These calculated values have been blurred a little, so none is exact

With approximate HSE06, we obtain for N on Si's site next to interstitial O in diamond cubic Si [Fd-3m] a pair binding energy (positive = bound) for neutral pair from neutral constituents of 0.61 eV. Calculations on the Ca_Ga–Mg_Ga complex in wurtzite GaN [P6_3mc, hexagonal] with approximate HSE06 yield a pair binding energy (positive = bound) for Ca_Ga[0] + Mg_Ga[-] -> (Ca_Ga-Mg_Ga)[-] of 0.38 eV. With approximate HSE06, we obtain for the Al_Si–Li_i complex in α-quartz SiO2 a pair binding energy (positive = bound) for Al_Si[-] + Li_i[+] -> (Al_Si-Li_i)[0] of 1.69 eV. With approximate HSE06, we obtain for the La_Hf–La_Hf complex in HfZrO4 [Pc, monoclinic] (alloy in an ordered configuration) (remark: La_Hf–La_Hf(-2) can rearrange into a lower defect; La_Hf–La_Hf can rearrange into a lower defect) a pair binding energy (positive = bound) for La_Hf[-] + La_Hf[-] -> (La_Hf-La_Hf)[2-] of -0.2 eV. With approximate HSE06, we obtain for the Al_Ga–Zn_Ga complex in InGaZnO4 [P2/m, monoclinic] (alloy in an ordered configuration) a pair binding energy (positive = bound) for Fermi level at the conduction band minimum of -0.03 eV. Calculations on the Cl_Se–Va_Se complex in zinc-blende ZnSe with approximate HSE06 (remark: the host may rearrange around Cl_Se–v_Se(-1)) yield a pair binding energy (positive = bound) for Fermi level at the conduction band minimum of 1.24 eV. Calculations on the N_O–Va_Sc complex in C-type Sc2O3 with approximate HSE06 yield a pair binding energy (positive = bound) for N_O[0] + Va_Sc[3-] -> (N_O-Va_Sc)[3-] of 0.33 eV. Calculations on the In_Sn–N_O complex in tetragonal SnO with approximate HSE06 yield a pair binding energy (positive = bound) for In_Sn[-] + N_O[-] + h⁺ -> (In_Sn-N_O)[-] of 0.27 eV.